* LaCdMn4 (space group P4/mcc): ML-r2SCAN predicted band gap 0.00 eV
* Rh3(NbO3)3·H2O (space group P-1): ML-r2SCAN+U predicted band gap 0.65 eV
* Mg2Ni3O8 (space group R-3m): ML-r2SCAN orientation-averaged linear expansion coefficient α(300 K) 5.7 ×10⁻⁶ K⁻¹
* CsSc(CN)3 (space group Fm-3m): ML-r2SCAN+U (remark: without LO-TO splitting) highest-frequency Γ mode without LO–TO splitting 2167 cm⁻¹
* La2ZnAs (space group P21/m): ML-r2SCAN formation energy -1.00 eV atom⁻¹
* YRh6B4 (space group P6/mmm): ML-r2SCAN, quasi-harmonic to first order r²SCAN orientation-averaged coefficient of linear thermal expansion at room temperature 7.4 ×10⁻⁶ K⁻¹
* GaVO4 (space group Cmcm), neutral Ga vacancy, Ga-rich: ML-r2SCAN E_form 10.20 eV
* ScPtSb (space group F-43m), selenium substituting for antimony (Se_Sb), in the growth that favours it most: ML-r2SCAN with HSE06 band edges (remark: further charges may be stable) formation energy ΔEf with the Fermi level at the center of the bandgap 1.91 eV
* ordered Hg0.75Mg0.25Se (space group I-42m): ML-r2SCAN, quasi-harmonic to first order r²SCAN orientation-averaged coefficient of linear thermal expansion at room temperature 4.7 ×10⁻⁶ K⁻¹
* largely disordered CaPt gate electrode on amorphous HfO2: ML-r2SCAN (remark: a learned potential made the glass; this method failed a lab check) WF_eff 3.49 eV
* P63/mmc LiO(11-20) on Pm-3m CsBr(100): ML-r2SCAN+rVV10 (remark: this method failed a lab check) ideal work of separation (W_sep) 0.43 J/m²
* Ca3LaH8 (space group Pm-3m): ML-r2SCAN, from the Fermi surface mean intraband plasma frequency 2.68 eV
* RuAl(110) on TiO2-ended SrTiO3(001) (cubic perovskite structure): ML-r2SCAN+rVV10 (remark: this method failed a lab check) separation work 1.71 J/m²
* LaLuO3/LaGa0.5In0.5O3 interface on a (001) LaAl0.75Ga0.25O3 substrate: an ML model of a dielectric-dependent hybrid+SOC (remark: this method failed a lab check) barrier height for holes going from LaLuO3 to LaGa0.5In0.5O3 0.57 eV
* GaBiO3 (space group R3c), iron interstitial (Fe_i): an ML model of the study of a defect (r2SCAN, against HSE06's band edges) (remark: further charges may be stable) formation energy of the defect with the Fermi level at mid-gap, under growth conditions that favour it 2.75 eV
* a-Ti0.43Si0.39La0.18O1.91: ML-r2SCAN (remark: a learned potential made the glass) energy of formation per atom -3.12 eV atom⁻¹
* InGaAs2 (001)–IrO2 interface: ML-r2SCAN interface energy -1.27 J/m²
* film of Nb (110) on InTaO4 (010) (wolframite type): ML-r2SCAN+rVV10 (remark: this method failed a lab check) separation work 2.62 J/m²
* HfO2 (100) [Pca21] with a ThIr5 (11-21) [P6/mmm] overlayer: ML-r2SCAN+rVV10 (remark: this method failed a lab check) ideal work of separation (W_sep) 2.16 J/m²
* Tl2(OH)(SeH) (space group P42/m): ML-r2SCAN+rVV10 shear modulus 9.1 GPa
* V3Zn2Cd4N9 (space group Pmc21): ML-r2SCAN r2SCAN-calculated ε_inf 8.1
* CrNb5 (space group P-3m1), (0001) facet: ML-r2SCAN+rVV10 electron work function 3.82 eV
* amorphous Si66Zr15Al10Mg9 oxynitride with 44% N: ML-r2SCAN+rVV10 (remark: a learned potential made the glass) elastic modulus (E) 146 GPa
* Rb2Cu3TiF12 (space group P21/c): ML-r2SCAN hole effective mass mp* 18.6 m0
* Fe2CrGe (space group Fm-3m), Cr and Fe on each other's sites, charge: 0: ML-r2SCAN site-exchange energy for two neighboring atoms 0.21 eV
* VN (100) [Fm-3m] contact to Li3PO4 (101) [Pnma], lattice match 2: ML-r2SCAN+rVV10 with HSE06 band edges (remark: this method failed a lab check) electron barrier height 3.40 eV
* Hf0.58Ni0.42 amorphous alloy: ML-r2SCAN (remark: a learned potential made the glass) mass density 12.74 g/cm^3
* a-Ta0.67Mg0.2Bi0.13O2.07: ML-r2SCAN+rVV10 (remark: a learned potential made the glass) mass density 7.45 g/cm^3
* Re (0001)–1L-PtTe2 interface: ML-r2SCAN+rVV10 unrelaxed W_sep 1.73 J/m²
* La3Ga3Si9Ni14 (space group P4/nmm): ML-r2SCAN formation energy -0.63 eV atom⁻¹
* ReSi on AlN(0001): ML-r2SCAN with HSE06 band edges (remark: this method failed a lab check) electron barrier height 2.29 eV
* Mo3Pd gate electrode on amorphous ZrO2: ML-r2SCAN (remark: a learned potential made the glass; this method failed a lab check) WF_eff 4.15 eV